amorphous Sb-Ti (28 at.% Ti, balance Sb) by ML-r²SCAN+rVV10 (remark: a learned potential made the glass) -> formation energy relative to the pure elements -0.09 eV per atom
amorphous K57Zr28Ti6Nb9 by ML-r2SCAN (remark: a learned potential made the glass) -> formation energy relative to the pure elements 0.03 eV per atom
amorphous Ga9Te78Se13 by ML-r²SCAN+rVV10 (remark: a learned potential made the glass) -> formation energy relative to the pure elements 0.00 eV per atom
amorphous Si71Mo17Ti12 oxide by ML-r²SCAN+rVV10 (remark: a learned potential made the glass) -> formation energy relative to the pure elements -2.87 eV per atom
amorphous C-H-O-Si (20 at.% H, 11 at.% O and 6 at.% Si, balance C, mass density 2.503 g cm⁻³) by ML-r²SCAN+rVV10 (remark: a learned potential made the glass) -> formation energy relative to the pure elements -0.09 eV per atom
Co-Ni glass (7 at.% Ni, balance Co) by ML-r2SCAN (remark: a learned potential made the glass) -> formation energy relative to the pure elements 0.09 eV per atom
amorphous Se-Sb-Ga-Ge (23 at.% Sb, 7 at.% Ga and 5 at.% Ge, balance Se) by ML-r²SCAN+rVV10 (remark: a learned potential made the glass) -> formation energy relative to the pure elements -0.23 eV per atom
amorphous Ti-C-H (37 at.% C and 24 at.% H, balance Ti, mass density 2.722 g cm⁻³) by ML-r²SCAN+rVV10 (remark: a learned potential made the glass) -> formation energy relative to the pure elements -0.19 eV per atom
amorphous Mg52Al48 oxynitride with 47% N by ML-r²SCAN+rVV10 (remark: a learned potential made the glass) -> formation energy relative to the pure elements -2.09 eV per atom
amorphous Te-Ni-Ge-As (16 at.% Ni, 8 at.% Ge and 4 at.% As, balance Te) by ML-r²SCAN+rVV10 (remark: a learned potential made the glass) -> formation energy relative to the pure elements 0.00 eV per atom
amorphous In19Ga20Se48Te13 by ML-r²SCAN+rVV10 (remark: a learned potential made the glass) -> formation energy relative to the pure elements -0.51 eV per atom
amorphous Sb-Si-Te (22 at.% Si and 7 at.% Te, balance Sb) by ML-r²SCAN+rVV10 (remark: a learned potential made the glass) -> formation energy relative to the pure elements 0.16 eV per atom
amorphous scandium strontium oxide (Sc0.78Sr0.22O1.39) by ML-r²SCAN+rVV10 (remark: a learned potential made the glass) -> formation energy relative to the pure elements -3.64 eV per atom
amorphous gallium indium aluminum tin oxide (Ga0.44In0.39Al0.14Sn0.03O1.515) by ML-r²SCAN+rVV10 (remark: a learned potential made the glass) -> formation energy relative to the pure elements -2.07 eV per atom
amorphous Zn55Sb24Mg16In5 oxide by ML-r²SCAN+rVV10 (remark: a learned potential made the glass) -> formation energy relative to the pure elements -1.81 eV per atom
amorphous Se-In (36 at.% In, balance Se) by ML-r²SCAN+rVV10 (remark: a learned potential made the glass) -> formation energy relative to the pure elements -0.54 eV per atom
amorphous Si0.667N0.333:H (37 at.% H, mass density 2.353 g cm⁻³) by ML-r²SCAN+rVV10 (remark: a learned potential made the glass) -> formation energy relative to the pure elements -0.27 eV per atom
amorphous AlLaON (31.9 at.% Al, 11.2 at.% La, 41.6 at.% O and 15.4 at.% N) by ML-r²SCAN+rVV10 (remark: a learned potential made the glass) -> formation energy relative to the pure elements -2.81 eV per atom
amorphous Mg50Si50 oxynitride with 20% N by ML-r²SCAN+rVV10 (remark: a learned potential made the glass) -> formation energy relative to the pure elements -2.60 eV per atom
amorphous hafnium lanthanum oxide (Hf0.62La0.38O1.81) by ML-r²SCAN+rVV10 (remark: a learned potential made the glass) -> formation energy relative to the pure elements -3.77 eV per atom
amorphous Sb-As-Te-S (21 at.% As, 19 at.% Te and 6 at.% S, balance Sb) by ML-r²SCAN+rVV10 (remark: a learned potential made the glass) -> formation energy relative to the pure elements 0.07 eV per atom
Ni-Nb-Si glass (25 at.% Nb and 11 at.% Si, balance Ni) by ML-r2SCAN (remark: a learned potential made the glass) -> formation energy relative to the pure elements -0.23 eV per atom
amorphous MgHfWCaON (11.1 at.% Mg, 10.7 at.% Hf, 10.4 at.% W, 4.8 at.% Ca, 52.3 at.% O and 10.7 at.% N) by ML-r²SCAN+rVV10 (remark: a learned potential made the glass) -> formation energy relative to the pure elements -2.70 eV per atom
Cr-B glass (23 at.% B, balance Cr) by ML-r2SCAN (remark: a learned potential made the glass) -> formation energy relative to the pure elements 0.23 eV per atom
amorphous Ga29Te59Se12 by ML-r²SCAN+rVV10 (remark: a learned potential made the glass) -> formation energy relative to the pure elements -0.23 eV per atom
amorphous tantalum yttrium oxide (Ta0.55Y0.45O2.05) by ML-r²SCAN+rVV10 (remark: a learned potential made the glass) -> formation energy relative to the pure elements -3.42 eV per atom
amorphous Co78B16Sn6 by ML-r2SCAN (remark: a learned potential made the glass) -> formation energy relative to the pure elements 0.09 eV per atom
amorphous zirconium silicon tantalum niobium oxide (Zr0.6Si0.25Ta0.09Nb0.06O2.075) by ML-r²SCAN+rVV10 (remark: a learned potential made the glass) -> formation energy relative to the pure elements -3.35 eV per atom
amorphous Zr-Ti-Si-O (cation ratio Zr:Ti:Si = 64:19:17) by ML-r²SCAN+rVV10 (remark: a learned potential made the glass) -> formation energy relative to the pure elements -3.47 eV per atom
amorphous HfZrAlSiON (26.6 at.% Hf, 4.7 at.% Zr, 3.2 at.% Al, 1.4 at.% Si, 51.2 at.% O and 12.8 at.% N) by ML-r²SCAN+rVV10 (remark: a learned potential made the glass) -> formation energy relative to the pure elements -3.22 eV per atom
amorphous Si0.306C0.449N0.245:H (51 at.% H, mass density 2.080 g cm⁻³) by ML-r²SCAN+rVV10 (remark: a learned potential made the glass) -> formation energy relative to the pure elements -0.27 eV per atom
amorphous Co63Ba20K17 oxide by ML-r²SCAN+rVV10 (remark: a learned potential made the glass) -> formation energy relative to the pure elements -1.93 eV per atom